formula  symmetry  case  method  remark  result
SiAs  C2/m  Sb on As's site, in the growth that favours it most  ML-r2SCAN+rVV10 with HSE06 band edges  further charges may be stable  formation energy with Fermi level in mid gap 0.0 eV
PbS  Cmcm  Mn on Pb's site  an ML model of the study of a defect (r2SCAN+rVV10, against HSE06's band edges)  further charges may be stable  defect's formation energy in mid-gap, under the growth that favours it 0.7 eV
RuSi  P2₁3, cubic  Al substitutional on Si, defect formation energy minimized over growth conditions  ML-r2SCAN with HSE06 band edges  further charges may be stable  formation energy with Fermi level in mid gap 0.4 eV
Rb₄PoSe  P4/mmm, tetragonal  Se vacancy defect, defect formation energy minimized over growth conditions  ML-r2SCAN+rVV10 with HSE06 band edges  further charges may be stable  formation energy with Fermi level in mid gap -0.2 eV
FrMg₂InS₄  I4̄2m, tetragonal  Bi substitutional on S, defect formation energy minimized over growth conditions  ML-r2SCAN with HSE06 band edges  further charges may be stable  formation energy with Fermi level in mid gap 2.4 eV
Ag₃VSe₃Te  R3m, rhombohedral  Se vacancy defect, defect formation energy minimized over growth conditions  ML-r2SCAN+rVV10 with HSE06 band edges  further charges may be stable  formation energy with Fermi level in mid gap 1.5 eV
Be2Ge2AsP3  C2  Ga on Ge's site, in the growth that favours it most  ML-r2SCAN with HSE06 band edges  further charges may be stable  formation energy with Fermi level in mid gap 0.1 eV
LaNbO₄  C2/c, monoclinic  Cl substitutional on O, defect formation energy minimized over growth conditions  ML-r2SCAN with HSE06 band edges  further charges may be stable  formation energy with Fermi level in mid gap 1.1 eV